Within ML-r2SCAN+rVV10, LaY3O6 (Ia-3, #206) is found to have a formation energy of -3.85 eV/atom.